HfTaB4 in P6/mmm, (10-13) surface by ML-r2SCAN => surface energy per unit area 2.7 J/m2